Formula, Functional, Remark, Barrier height Φ_Bn [eV]
TiAl(001)/NdSF(001) Schottky contact, ML-r2SCAN+rVV10 with HSE06 band edges, this method failed a lab check; 4f levels left out, -0.33
ZrGe(010)/tetragonal GeO₂(100) Schottky contact, ML-r2SCAN+rVV10 with HSE06 band edges, this method failed a lab check, -0.04
MgAg(100)/B₄C(010) Schottky contact, ML-r2SCAN+rVV10 with HSE06 band edges, this method failed a lab check, 2.16
"I4/mmm MoSi2(110) on Pcca BiGaO3(001), fit 2", ML-r2SCAN+rVV10 with HSE06 band edges, this method failed a lab check, 0.60
Fm-3m LaH2(111) on Cmc21 Zn2PN3(100), ML-r2SCAN+rVV10 with HSE06 band edges, this method failed a lab check, 1.77
Ag(100)/TlI(010) Schottky contact, ML-r2SCAN+rVV10 with HSE06 band edges, this method failed a lab check, 0.60
TaAs₂(201̄)/HgCdTe₂(112) [zincblende (110)] Schottky contact, ML-r2SCAN+rVV10 with HSE06 band edges, this method failed a lab check, -0.19
Nb₂B₃(010)/Ag₂GeO₃(011) Schottky contact, ML-r2SCAN+rVV10 with HSE06 band edges, this method failed a lab check, -0.18
Hf₃Te₂(001)/CdAs₂O₆(101̄0) Schottky contact, ML-r2SCAN+rVV10 with HSE06 band edges, this method failed a lab check, -0.03
YSb(100)/hexagonal BN(0001) Schottky contact, ML-r2SCAN+rVV10 with HSE06 band edges, this method failed a lab check, 2.51
CoSi₂(111)/PtS₂(0001) Schottky contact, ML-r2SCAN+rVV10 with HSE06 band edges, this method failed a lab check, 0.55
Ni₃B(010)/BiTaO₄(010) Schottky contact, ML-r2SCAN+rVV10 with HSE06 band edges, this method failed a lab check, 1.57
P6/mmm CoSn(0001) on R3m InGaZnO4(11-20), ML-r2SCAN+rVV10 with HSE06 band edges, this method failed a lab check, 0.22
Pr(0001)/ThOS(001) Schottky contact, ML-r2SCAN+rVV10 with HSE06 band edges, this method failed a lab check; 4f levels left out, -0.38
Ccce AuSn4(010) on C2/m Y2Si2O7(010), ML-r2SCAN+rVV10 with HSE06 band edges, this method failed a lab check, 2.91
PdHg(101)/GaP(110) Schottky contact, ML-r2SCAN+rVV10 with HSE06 band edges, this method failed a lab check, 1.32